Calculated results with some random noise added

HfZrO4 (space group Pc), Ta substituting for Hf, an ordered alloy; approximate HSE06; transition level above valence band (0/-1): 5.3 eV
4H-SiC, 1NN complex of a vacancy on the C sublattice with P at a site normally held by Si; approximate HSE06; energy gain upon P_Si(+1) + v_C(0) → P_Si–v_C(+1): 0.88 eV
HfO2 (space group Pca21), Mg at a Hf site next to Ti on the Hf site; approximate HSE06; binding energy (positive if they attract) (Fermi level at mid-gap): 0.42 eV